# Approximate values from a learned model for possibly hypothetical materials (not calculations)

We ran ML-hybrid DFT (HSE06) on the point defect In_Se in MgV2Cr2Pt3Se9S2 (No. 2) (remark: further charges may be stable) and found that its (0/+) thermodynamic transition level above the valence band edge is 0.58 eV.

When the point defect Cl_O in Ga4SiO8 (No. 12) is calculated with ML-hybrid DFT (HSE06) (remark: further charges may be stable), the (0/+) thermodynamic transition level above the valence band edge is 4.04 eV.

When the point defect Fe_Sb in Sr3Al3Ge2SbO14 (No. 150) is calculated with ML-hybrid DFT (HSE06) (remark: further charges may be stable), the (0/+) thermodynamic transition level above the valence band edge is 0.33 eV.

We ran ML-r2SCAN with HSE06 band edges on the point defect Cl_O in WO3 (No. 60) (remark: further charges may be stable) and found that its (0/+) thermodynamic transition level above the valence band edge is 2.86 eV.

We ran ML-hybrid DFT (HSE06) on Se on As's site in MgAlAsSe (R3m) (remark: further charges may be stable) and found that its (0/+) thermodynamic transition level above the valence band edge is 2.61 eV.

When Nd on Ba's site in BaSe3 (Cmcm) is calculated with ML-r2SCAN with HSE06 band edges (remark: further charges may be stable; 4f levels left out), the (0/+) thermodynamic transition level above the valence band edge is 1.26 eV.

We ran ML-DD-RSH-CAM on the point defect Va_S in SrSnS3 (No. 62) (remark: further charges may be stable) and found that its (0/+) thermodynamic transition level above the valence band edge is 1.44 eV.

When the point defect Br_O in Ba7Ge(BO3)6 (No. 148) is calculated with ML-r2SCAN with HSE06 band edges (remark: further charges may be stable), the (0/+) thermodynamic transition level above the valence band edge is 4.07 eV.

When the point defect N_O in NaErO2 (No. 15) is calculated with ML-hybrid DFT (HSE06) (remark: further charges may be stable; 4f levels left out), the (0/+) thermodynamic transition level above the valence band edge is 1.29 eV.

We ran ML-hybrid DFT (HSE06) on the point defect Br_Se in As2SeS2 (No. 14) (remark: further charges may be stable) and found that its (0/+) thermodynamic transition level above the valence band edge is 1.35 eV.

We ran ML-hybrid DFT (HSE06) on the point defect Se_i in CuSn2WSe2O3 (No. 2) (remark: further charges may be stable) and found that its (0/+) thermodynamic transition level above the valence band edge is 0.31 eV.

We ran ML-r2SCAN with HSE06 band edges on the point defect Si_Ga in Ga7AlAs8 (No. 216) (remark: further charges may be stable) and found that its (0/+) thermodynamic transition level above the valence band edge is 1.47 eV.

When the point defect Va_Mg in MgMn2O4 (No. 141) is calculated with ML-hybrid DFT (HSE06) (remark: further charges may be stable), the (0/+) thermodynamic transition level above the valence band edge is 0.59 eV.

We ran ML-hybrid DFT (HSE06) on N on Pb's site in Sr6PbN4O18 (R-3m) (remark: further charges may be stable) and found that its (0/+) thermodynamic transition level above the valence band edge is 1.36 eV.

When interstitial H in BaCu2Se2 (Pnma) is calculated with ML-r2SCAN with HSE06 band edges (remark: further charges may be stable), the (0/+) thermodynamic transition level above the valence band edge is 0.52 eV.

When Hf vacancy in Hg2HfO4 (Fddd) is calculated with ML-hybrid DFT (HSE06) (remark: further charges may be stable), the (0/+) thermodynamic transition level above the valence band edge is 1.04 eV.

When the point defect I_Te in Sb2Te3 (No. 166) is calculated with ML-DD-RSH-CAM (remark: further charges may be stable), the (0/+) thermodynamic transition level above the valence band edge is 0.37 eV.

When the point defect In_Ac in Ac3Y3AsP5 (No. 12) is calculated with ML-r2SCAN with HSE06 band edges (remark: further charges may be stable), the (0/+) thermodynamic transition level above the valence band edge is 0.01 eV.

We ran ML-r2SCAN+rVV10 with HSE06 band edges on the point defect Se_Sb in Co3Sb4Se7S (No. 128) (remark: further charges may be stable) and found that its (0/+) thermodynamic transition level above the valence band edge is 0.48 eV.

When the point defect Cl_O in BiB2O4F (No. 145) is calculated with ML-r2SCAN with HSE06 band edges (remark: further charges may be stable), the (0/+) thermodynamic transition level above the valence band edge is 4.50 eV.

When Ge on P's site in NaP (P212121) is calculated with ML-hybrid DFT (HSE06) (remark: further charges may be stable), the (0/+) thermodynamic transition level above the valence band edge is 0.17 eV.

We ran ML-r2SCAN with HSE06 band edges on the point defect Va_Sn in Zn2Sn3O8 (No. 12) (remark: further charges may be stable) and found that its (0/+) thermodynamic transition level above the valence band edge is 1.15 eV.

When Mg-site vanadium in norsethite BaMg(CO3)2 (No. 167) is calculated with ML-hybrid DFT (HSE06) (remark: further charges may be stable), the (0/+) thermodynamic transition level above the valence band edge is 3.20 eV.

We ran ML-r2SCAN with HSE06 band edges on Fe on Cd's site in AgCd2GaS4 (Pmn21) (remark: further charges may be stable) and found that its (0/+) thermodynamic transition level above the valence band edge is 0.86 eV.

When Te on Bi's site in Ag2Bi4O7 (Cc) is calculated with ML-DD-RSH-CAM (remark: further charges may be stable), the (0/+) thermodynamic transition level above the valence band edge is 2.78 eV.

When the point defect Cr_Mg in MgTi2O2(PO4)2 (No. 14) is calculated with ML-hybrid DFT (HSE06) (remark: further charges may be stable), the (0/+) thermodynamic transition level above the valence band edge is 3.99 eV.

When the point defect Te_N in Mg2SnGeN4 (No. 31) is calculated with ML-hybrid DFT (HSE06) (remark: further charges may be stable), the (0/+) thermodynamic transition level above the valence band edge is 2.67 eV.

When the point defect As_S in HfS3 (No. 63) is calculated with ML-DD-RSH-CAM (remark: further charges may be stable), the (0/+) thermodynamic transition level above the valence band edge is 0.98 eV.

We ran ML-DD-RSH-CAM on the point defect La_i in LaYSe3 (No. 63) (remark: further charges may be stable) and found that its (0/+) thermodynamic transition level above the valence band edge is 1.28 eV.

When O on N's site in InAl4N5 (P21) is calculated with ML-DD-RSH-CAM (remark: further charges may be stable), the (0/+) thermodynamic transition level above the valence band edge is 4.53 eV.

We ran ML-r2SCAN with HSE06 band edges on the point defect F_O in Ca3Co2O6 (No. 167) (remark: further charges may be stable) and found that its (0/+) thermodynamic transition level above the valence band edge is 1.98 eV.

When the point defect Va_O in YScO3 (No. 185) is calculated with ML-DD-RSH-CAM (remark: further charges may be stable), the (0/+) thermodynamic transition level above the valence band edge is 5.30 eV.